# Estimates from a network trained on simulations for known or invented materials

Calculations on triclinic LiTl2RhBr6 in P1 with ML-r²SCAN+rVV10 shifted to the HSE06 gap yield a refractive index at long wavelengths of 2.22.